Output of a DFT surrogate for known or invented materials (not first-principles results)

ML-r2SCAN predicts that Zr<sub>2</sub>MnAl<sub>18</sub>Zn<sub>27</sub>Ga<sub>3</sub> (No. 166) has a r.m.s. Fermi speed of 5.61 ×10⁵ m/s.
ML-r2SCAN predicts that LaNiIrGa (P-6m2) has a r.m.s. Fermi speed of 4.49 ×10⁵ m/s.
ML-r2SCAN predicts that Ca4Rh2Zn (R-3m) has a r.m.s. Fermi speed of 4.53 ×10⁵ m/s.
ML-r2SCAN predicts that Sr2Ag3ZnGa4 (P-4m2) has a r.m.s. Fermi speed of 7.58 ×10⁵ m/s.
ML-r2SCAN gives LaY2Ag3 (P-3m1) a r.m.s. Fermi speed of 4.67 ×10⁵ m/s.
ML-r2SCAN gives ScRuC (No. 189) a r.m.s. Fermi speed of 3.74 ×10⁵ m/s.
ML-r2SCAN gives Hf18Zr2Mn4Al13 (R-3) a r.m.s. Fermi speed of 1.76 ×10⁵ m/s.
ML-r2SCAN gives Mg<sub>2</sub>Pd<sub>2</sub>Se<sub>3</sub> (No. 12) a r.m.s. Fermi speed of 3.59 ×10⁵ m/s.